{"compound": "WNb7 intermetallic", "space_group": "I4/mmm, no. 139", "method": "ML-r²SCAN", "ε″ (interband, 0.75 eV)": 11.3}
{"compound": "WCo8 intermetallic", "space_group": "I4/mmm, no. 139", "method": "ML-r²SCAN", "ε″ (interband, 0.75 eV)": 60}
{"compound": "ordered Co3Ga0.5Al0.5", "space_group": "P4/mmm, no. 123", "method": "ML-r²SCAN", "ε″ (interband, 0.75 eV)": 31.3}
{"compound": "manganese zinc telluride (Mn2Zn2Te)", "space_group": "P-6m2, no. 187", "method": "ML-r²SCAN", "ε″ (interband, 0.75 eV)": 24.5}
{"compound": "ordered ScAs0.5P0.5", "space_group": "R-3m, no. 166", "method": "ML-r2SCAN+rVV10", "ε″ (interband, 0.75 eV)": 2.01}
{"compound": "bismuth antimonide (BiSb2)", "space_group": "Cmce, no. 64", "method": "ML-r2SCAN+rVV10", "ε″ (interband, 0.75 eV)": 71}
{"compound": "ZrCo4Ir5", "space_group": "P4/mmm", "method": "ML-r²SCAN", "ε″ (interband, 0.75 eV)": 71}
{"compound": "AcIrCF", "space_group": "P4/nmm", "method": "ML-r²SCAN", "ε″ (interband, 0.75 eV)": 4.25}
{"compound": "Sr2Cu4AsP3", "space_group": "P-4m2, no. 115", "method": "ML-r²SCAN", "ε″ (interband, 0.75 eV)": 25.5}
{"compound": "Sc4PtIr intermetallic", "space_group": "P4/mmm, no. 123", "method": "ML-r²SCAN", "ε″ (interband, 0.75 eV)": 39.1}
{"compound": "Sc2SnS", "space_group": "R3m", "method": "ML-r²SCAN", "ε″ (interband, 0.75 eV)": 29.5}
{"compound": "hafnium zinc nitride (Hf6ZnN)", "space_group": "P-1, no. 2", "method": "ML-r²SCAN", "ε″ (interband, 0.75 eV)": 39.1}
{"compound": "Mg6In5Al intermetallic", "space_group": "Immm, no. 71", "method": "ML-r²SCAN", "ε″ (interband, 0.75 eV)": 17.4}
{"compound": "MgY2Sc6", "space_group": "P6/mmm", "method": "ML-r²SCAN", "ε″ (interband, 0.75 eV)": 40.8}
{"compound": "Hf3Ru intermetallic", "space_group": "P2/m, no. 10", "method": "ML-r²SCAN", "ε″ (interband, 0.75 eV)": 45.5}
{"compound": "Sr2Pd3ZnNi4 intermetallic", "space_group": "Pm, no. 6", "method": "ML-r²SCAN", "ε″ (interband, 0.75 eV)": 45.5}